## Pd (111) in contact with Si3N4 (10−10) (α-silicon nitride type)
ML-r²SCAN+rVV10 with HSE06 band edges results
Ec − EF at the interface: 4.43 eV

## Mo (110) in contact with cubic perovskite-type KMgF3 (110)
ML-r²SCAN+rVV10 with HSE06 band edges results
Ec − EF at the interface: 3.10 eV

## Rh(111) on Na2O(110) (antifluorite structure)
ML-r²SCAN+rVV10 with HSE06 band edges results
Ec − EF at the interface: 1.14 eV

## Ni (001) in contact with wurtzite-type ZnO (11−20)
ML-r²SCAN+rVV10 with HSE06 band edges results
Ec − EF at the interface: 0.16 eV

## Bi (0001) in contact with scheelite-type HfGeO4 (112)
ML-r²SCAN+rVV10 with HSE06 band edges results
Ec − EF at the interface: 2.87 eV

## Pb (111) in contact with orthorhombic perovskite-type SrHfO3 (001)
ML-r²SCAN+rVV10 with HSE06 band edges results
Ec − EF at the interface: 2.07 eV

## Ta (110) in contact with Hf-terminated orthorhombic perovskite-type SrHfO3 (010)
ML-r²SCAN+rVV10 with HSE06 band edges results
Ec − EF at the interface: 1.84 eV

## Sb(0001) on AlPO4(10−12) (berlinite structure)
ML-r²SCAN+rVV10 with HSE06 band edges results
Ec − EF at the interface: 2.64 eV

## Al (111) in contact with scheelite-type LiYF4 (101)
ML-r²SCAN+rVV10 with HSE06 band edges results
Ec − EF at the interface: 3.21 eV

## Cd (0001) in contact with valentinite-type Sb2O3 (100)
ML-r²SCAN+rVV10 with HSE06 band edges results
Ec − EF at the interface: 0.96 eV

## Ni (001) in contact with calcite-type MgCO3 (10−14)
ML-r²SCAN+rVV10 with HSE06 band edges results
Ec − EF at the interface: 2.63 eV

## Pb (111) in contact with lithium niobate-type LiTaO3 (10−10)
ML-r²SCAN+rVV10 with HSE06 band edges results
Ec − EF at the interface: 1.11 eV

## Rh (001) in contact with In2O3 (11−20) (corundum type)
ML-r²SCAN+rVV10 with HSE06 band edges results
Ec − EF at the interface: -0.25 eV

## Zr (0001) in contact with lithiophosphate-type Li3PO4 (010)
ML-r²SCAN+rVV10 with HSE06 band edges results
Ec − EF at the interface: 3.05 eV

## Al (111) in contact with SiO2 (0001) (quartz type)
ML-r²SCAN+rVV10 with HSE06 band edges results
Ec − EF at the interface: 2.10 eV

## Cu (001) in contact with fluorite-type PbF2 (110)
ML-r²SCAN+rVV10 with HSE06 band edges results
Ec − EF at the interface: 2.27 eV

## Tl (0001) in contact with zircon-type HfSiO4 (100)
ML-r²SCAN+rVV10 with HSE06 band edges results
Ec − EF at the interface: 2.10 eV

## Ir (111) in contact with ilmenite-type MgTiO3 (10−14)
ML-r²SCAN+rVV10 with HSE06 band edges results
Ec − EF at the interface: 1.64 eV

## Rh(111) on YTaO4(010) (M′-fergusonite structure)
ML-r²SCAN+rVV10 with HSE06 band edges results
Ec − EF at the interface: 1.51 eV

## CuPd (110) in contact with SiC (10−10) (4H type)
ML-r²SCAN+rVV10 with HSE06 band edges results
Ec − EF at the interface: 1.86 eV

## Ir (001) in contact with rhombohedral trifluoride-type AlF3 (10−10)
ML-r²SCAN+rVV10 with HSE06 band edges results
Ec − EF at the interface: 3.37 eV

## Ru (0001) in contact with pseudobrookite-type Ta3N5 (110)
ML-r²SCAN+rVV10 with HSE06 band edges results
Ec − EF at the interface: 0.57 eV

## NiAl (110) in contact with rock salt-type NaF (001)
ML-r²SCAN+rVV10 with HSE06 band edges results
Ec − EF at the interface: 3.32 eV

## Au (111) in contact with andalusite-type Al2SiO5 (001)
ML-r²SCAN+rVV10 with HSE06 band edges results
Ec − EF at the interface: 4.22 eV

## Sn(100) on ZnO(10−10) (wurtzite structure)
ML-r²SCAN+rVV10 with HSE06 band edges results
Ec − EF at the interface: -0.17 eV

## Pd (001) in contact with rock salt-type SrO (001)
ML-r²SCAN+rVV10 with HSE06 band edges results
Ec − EF at the interface: 2.67 eV

## Mo (110) in contact with X1 oxyorthosilicate-type La2SiO5 (−101)
ML-r²SCAN+rVV10 with HSE06 band edges results
Ec − EF at the interface: 2.23 eV

## Re (0001) in contact with C (111) (diamond type)
ML-r²SCAN+rVV10 with HSE06 band edges results
Ec − EF at the interface: 4.06 eV

## Na (110) in contact with orthorhombic perovskite-type CaTiO3 (001)
ML-r²SCAN+rVV10 with HSE06 band edges results
Ec − EF at the interface: -0.09 eV

## Os (0001) in contact with β-YF3-type YF3 (010)
ML-r²SCAN+rVV10 with HSE06 band edges results
Ec − EF at the interface: 4.05 eV

## Cu (001) in contact with orthorhombic perovskite-type CaZrO3 (001)
ML-r²SCAN+rVV10 with HSE06 band edges results
Ec − EF at the interface: 1.81 eV

## Pb(111) on Si2N2O(010) (sinoite structure)
ML-r²SCAN+rVV10 with HSE06 band edges results
Ec − EF at the interface: 4.26 eV